| Formula | Space group | System | Method | Remark | Result |
|---|---|---|---|---|---|
| In0.5Ga0.5P/In0.125Al0.875As0.9375Sb0.0625 on AlP0.9375Sb0.0625(001) | - | - | ML-HSE06+SOC | this method failed a lab check | barrier height for electrons going from the first layer to the second layer -0.3 eV |
| Co$_{3}$Pa(BO$_{3}$)$_{4}$ | C2, monoclinic | O vacancy hopping, ion charge: 2, path: the easiest | ML-r2SCAN+U on a learned potential's paths | - | migration energy barrier 0.9 eV |
| SrLa$_{2}$SnF$_{10}$ | Cm, monoclinic | - | ML-DFT (r2SCAN) | - | high-frequency dielectric constant ε$_{∞}$ 2.8 |
| a-Zr$_{0.48}$Hf$_{0.35}$Si$_{0.17}$O$_{x}$N$_{y}$ (N/(N+O) = 0.11) | - | - | ML-r2SCAN+rVV10 | a learned potential made the glass | material density 6.5 g/cm^3 |
| Ca$_{4}$Nb$_{2}$O$_{9}$ | P$\bar{6}$, hexagonal | (11$\bar{2}$0) facet | ML-DFT (r2SCAN) | - | surface formation energy 1.0 J/m² |
| CuAu(101) on VC(001) (rock salt structure) | - | - | ML-r2SCAN+rVV10 | this method failed a lab check | work of separation 2.0 J/m² |
| ScMn$_{8}$NbSi$_{2}$ | P$\bar{6}$m2, hexagonal | - | ML-DFT (r2SCAN) | - | electron-phonon resistivity at 300 K 107 μΩ·cm |
| YAu$_{4}$Nb$_{2}$F | P2$_{1}$/m, monoclinic | - | ML-r2SCAN+rVV10 | - | formation energy from the elements -0.9 eV/atom |
| CdZnInOF5 | P2_1/c, monoclinic | - | ML-r2SCAN+rVV10 | - | average electron effective mass 0.4 m₀ |
| crystalline IrNb gate electrode on amorphous Al$_{2}$O$_{3}$, with 4.5 O/nm² at the interface | - | - | ML-DFT (r2SCAN) | a learned potential made the glass; this method failed a lab check | effective work function 4.7 eV |
| Sc$_{2}$BiO$_{3}$F$_{3}$ | P2$_{1}$/m, monoclinic | - | ML-PBE0 | - | estimated band gap 5.6 eV |
| amorphous Sn$_{0.8}$Be$_{0.2}$O$_{1.8}$ on top of GaAs | - | - | ML-r2SCAN with hybrid band edges, after melting in r2SCAN | this method failed a lab check | CBO (insulator relative to the semiconductor) -0.9 eV |